Machine-learning estimates, not calculations

We ran ML-r2SCAN+rVV10 on a LiRhO2(0001)/FeAs2(001) stack and found that its work of separation is 1.12 J/m².
When a Cs(100)/YF3(010) stack is calculated with ML-r2SCAN+rVV10 (remark: this method failed a lab check: work of separation), the work of separation is 0.34 J/m².
When a TaSe3(001)/Ni3S2(01-12) stack is calculated with ML-r2SCAN+rVV10, the work of separation is 1.48 J/m².
When Cu(001) on an O-terminated PtCoO2(0001) (delafossite type) substrate is calculated with ML-r2SCAN+rVV10 (remark: this method has passed no lab check, and failed one on pairs that react), the work of separation is 3.36 J/m².
When a Mg(0001)/Cu2SnTe3(010) stack is calculated with ML-r2SCAN+rVV10, the work of separation is 0.81 J/m².
We ran ML-r2SCAN+rVV10 on a Rh(110)/TaP(001) stack and found that its work of separation is 5.43 J/m².
When a NdHg(100)/Fe(110) stack is calculated with ML-r2SCAN+rVV10, the work of separation is 3.31 J/m².
When a TiO(201)/SrF2(110) stack is calculated with ML-r2SCAN+rVV10 (remark: this method failed a lab check: work of separation), the work of separation is 1.14 J/m².
When a hexagonal La(0001)/trigonal GeO2(10-10) stack is calculated with ML-r2SCAN+rVV10 (remark: this method failed a lab check: work of separation), the work of separation is 3.61 J/m².
When a Sb(0001)/YSi(010) stack is calculated with ML-r2SCAN+rVV10, the work of separation is 1.21 J/m².
When P6/mmm MgB2(10-11) on P6/mmm YB2(11-20) is calculated with ML-r2SCAN+rVV10, the work of separation is 2.45 J/m².
When a LaCrO3(110)/Sr3V2O8(0001) stack is calculated with ML-r2SCAN+rVV10, the work of separation is 1.37 J/m².
We ran ML-r2SCAN+rVV10 on an YIr2(100)/BaSb2O6(10-12) stack (remark: this method failed a lab check: work of separation) and found that its work of separation is 2.98 J/m².
When a TiO2(112) [I4_1/amd]/LaN(100) stack is calculated with ML-r2SCAN+rVV10, the work of separation is 1.17 J/m².
We ran ML-r2SCAN+rVV10 on Pnma ZrPtGe(001) on P63/mmc Tl(10-11) and found that its work of separation is 1.74 J/m².
When an Os(0001)/CoSn2(100) stack is calculated with ML-r2SCAN+rVV10, the work of separation is 2.71 J/m².
We ran ML-r2SCAN+rVV10 on a TiSi2(111) [Fddd]/ZrSe3(101) stack (remark: this method failed a lab check: work of separation) and found that its work of separation is 0.86 J/m².
We ran ML-r2SCAN+rVV10 on a TiC(100)/Mo3Ge(100) stack and found that its work of separation is 3.08 J/m².
We ran ML-r2SCAN+rVV10 on a SrAg5(0001)/CuAu3(111) stack and found that its work of separation is 2.31 J/m².
When a Sr2Ru3O10(10-1)/CoSi2(110) stack is calculated with ML-r2SCAN+rVV10, the work of separation is 3.37 J/m².
When a Ta(110)/HoTl(111) stack is calculated with ML-r2SCAN+rVV10, the work of separation is 2.8 J/m².
We ran ML-r2SCAN+rVV10 on P-6m2 WC(10-10) on Fd-3m MgAl2O4(100) (remark: this method failed a lab check: work of separation) and found that its work of separation is 1.38 J/m².
When a PrAlO3(01-12)/ZrSe3(001) stack is calculated with ML-r2SCAN+rVV10, the work of separation is 0.71 J/m².
When a V3Sn(111)/hexagonal CdS(10-10) stack is calculated with ML-r2SCAN+rVV10 (remark: this method failed a lab check: work of separation), the work of separation is 2 J/m².